{"compound": "Y₂Sc₄S₉", "space_group": "P3̄c1", "method": "ML-DFT-r2SCAN", "dE_g/dP [meV/GPa]": -8}
{"compound": "Ca₃GeSe", "space_group": "Imma", "method": "ML-r2SCAN+rVV10", "dE_g/dP [meV/GPa]": -32}
{"compound": "NaPdP₂O₇", "space_group": "C2", "method": "ML-DFT-r2SCAN", "dE_g/dP [meV/GPa]": 3}
{"compound": "Pb2CdO2Br2", "space_group": "C2/m", "method": "ML-r2SCAN+rVV10", "dE_g/dP [meV/GPa]": -102}
{"compound": "BaHfTiPbF₁₂", "space_group": "Cc", "method": "ML-DFT-r2SCAN", "dE_g/dP [meV/GPa]": -28}
{"compound": "AlO₂", "space_group": "I4/mmm", "method": "ML-DFT-r2SCAN", "dE_g/dP [meV/GPa]": 7}
{"compound": "Sr₈Ca₁₈HgO₂₇", "space_group": "R3̄m", "method": "ML-DFT-r2SCAN", "dE_g/dP [meV/GPa]": 13}
{"compound": "C10Cl18N2O7", "space_group": "Pc", "method": "ML-r2SCAN+rVV10", "dE_g/dP [meV/GPa]": -46}
{"compound": "BaSr₆CuPt₂O₁₂", "space_group": "C2/m", "method": "ML-DFT-r2SCAN", "dE_g/dP [meV/GPa]": 1}
{"compound": "GdAlWO₆", "space_group": "Pna2₁", "method": "ML-DFT-r2SCAN", "dE_g/dP [meV/GPa]": 8}
{"compound": "cesium hexachlorostannate", "space_group": "Fm3̄m", "method": "ML-r2SCAN+rVV10", "dE_g/dP [meV/GPa]": -100}
{"compound": "InF4", "space_group": "Fdd2", "method": "ML-DFT-r2SCAN", "dE_g/dP [meV/GPa]": -12}
{"compound": "AgLuO2", "space_group": "P63/mmc", "method": "ML-DFT-r2SCAN", "dE_g/dP [meV/GPa]": 17}
{"compound": "Ca₂Sc₂O₅", "space_group": "P2₁/m", "method": "ML-DFT-r2SCAN", "dE_g/dP [meV/GPa]": -4}
{"compound": "BaGdHgSe₃", "space_group": "Cmcm", "method": "ML-r2SCAN+rVV10", "dE_g/dP [meV/GPa]": 11}
{"compound": "PdCrO₄", "space_group": "Cmcm", "method": "ML-DFT-r2SCAN", "dE_g/dP [meV/GPa]": -19}
{"compound": "(NH₄)₂In₂Y₂P₄O₁₆(OH)₂", "space_group": "P1̄", "method": "ML-DFT-r2SCAN", "dE_g/dP [meV/GPa]": 80}
{"compound": "C₁₂H₃₄Gd₂N₂O₂₆As₄", "space_group": "P1̄", "method": "ML-r2SCAN+rVV10", "dE_g/dP [meV/GPa]": 24}
{"compound": "Mg₂CdTe₃", "space_group": "P4₂/mmc", "method": "ML-r2SCAN+rVV10", "dE_g/dP [meV/GPa]": 82}
{"compound": "Sc2S5", "space_group": "Cc", "method": "ML-r2SCAN+rVV10", "dE_g/dP [meV/GPa]": -20}
{"compound": "HfTi₃O₈", "space_group": "P2/c", "method": "ML-r2SCAN+rVV10", "dE_g/dP [meV/GPa]": 4}
{"compound": "Sr₂ZnSc(BO₃)₃", "space_group": "P1̄", "method": "ML-DFT-r2SCAN", "dE_g/dP [meV/GPa]": 53}
{"compound": "MoAs2O8", "space_group": "P-3", "method": "ML-r2SCAN+U+rVV10", "dE_g/dP [meV/GPa]": 1}
{"compound": "LiTeF4", "space_group": "Pbcn", "method": "ML-r2SCAN+U", "dE_g/dP [meV/GPa]": -9}